Values estimated by a neural network for known or invented materials (not calculations).

interface between TaPd₃ and In₂AsP(001) by ML-r2SCAN → interface energy per unit area 0.47 J/m²
interface between LaPt₂ and GaAs(100) by ML-r2SCAN → interface energy per unit area 0.11 J/m²
interface between Fe₅Si₃ and GaP(110) by ML-r2SCAN → interface energy per unit area 1.87 J/m²
Sc on β-Ga2O3(001) by ML-r2SCAN → interface energy per unit area -6.56 J/m²
YSi on diamond(111) by ML-r2SCAN → interface energy per unit area 3.05 J/m²
interface between TaRh₃ and In₂AsP(001) by ML-r2SCAN → interface energy per unit area 0.53 J/m²
Au5Sn on GaN(000-1) by ML-r2SCAN → interface energy per unit area 0.83 J/m²
NbGe2 on AlGaAs2(001) by ML-r2SCAN → interface energy per unit area 1.20 J/m²
interface between PdGe and Ga₂AsP(110) by ML-r2SCAN → interface energy per unit area 0.88 J/m²
interface between ReO₃ and F-terminated diamond(100) by ML-r2SCAN → interface energy per unit area -4.10 J/m²
interface between TiP and H-terminated diamond(110) by ML-r2SCAN → interface energy per unit area 0.99 J/m²
interface between YNi and AlN(000-1) by ML-r2SCAN → interface energy per unit area 1.33 J/m²
interface between NbSn₂ and β-Ga₂O₃(010) by ML-r2SCAN → interface energy per unit area 1.05 J/m²
Sc2Pt on SiGe(001) by ML-r2SCAN → interface energy per unit area -0.08 J/m²
V3B2 on Cd2SeTe(110) by ML-r2SCAN → interface energy per unit area 1.67 J/m²
interface between Ni₂In and AlGaN₂(10-10) by ML-r2SCAN → interface energy per unit area 1.42 J/m²